These calculated values have been blurred a little, so none is exact

Calculations on the nearest-neighbour configuration of N occupying one O site and Al on the Hf sublattice in m-HfO2 with approximate HSE06 yield a neutral binding energy of 1.88 eV.